Estimates, from a fitted model

For each compound: ML-estimated formation energy [eV per atom]; ML-estimated hardness [HV]; ML-estimated Debye temperature θ_D [kelvin]; ML-estimated highest optical phonon frequency [cm⁻¹]
Cs2 Pt3 | -0.18 186 130 220
Li3InN2 | -0.49 625 580 540
Cu3Si5N2F20 | -2.71 380 280 1200
Mn1.9Ni0.1S | -0.58 436 380 380
P1 Rb1 | -0.50 147 190 430
In1.21Pd0.79 | -0.58 474 250 180
As2 Mg1 | -0.41 350 270 310
Br4 Cu1 K2 | -1.39 70 140 250
Mn4.9Co0.1O8 | -1.99 1015 510 710
Ni1 Si4 Y1 | -0.56 906 530 410
Cr2 H1 O5 Sb1 | -1.86 859 480 1600
ordered Li0.5K1.5O | -1.45 133 320 390
Pb2.852Au0.066Pt0.154Sn0.928 | -0.04 90 120 120
KSrH3 | -0.48 132 330 1000
Nb2.07Ge1.93 | -0.49 774 430 310
Ca1 Dy2 O4 | -3.71 713 410 630
As1 Ir1 | -0.33 749 290 270
F1 Mn2 | -1.32 445 390 360
Ag7 S6 Sb1 | -0.16 93 160 340
Ce1 Sb3 (Im-3m, no. 229) | -0.74 189 210 160
Co2Pd3 | -0.03 204 350 240
Nb0.8761Ta0.0089B2 | -0.73 2599 850 820
ScPt2 | -1.01 653 290 260
F4 Li1 Sb1 (P-6, no. 174) | -2.66 160 250 580
CsCo3 | 0.16 235 180 300
Re2 S13 Sb4 | -0.33 164 210 410
Mo1 Ni2 | -0.08 467 460 260
Ge3P4 | -0.09 661 370 400
Co1 O6 P1 Sr2 | -2.72 909 460 980
K2W0.6Mo0.4O4 (C2/m, no. 12) | -2.27 165 240 960
Au1 I3 | -0.06 71 100 180
As1 I1 Te1 | -0.11 104 150 220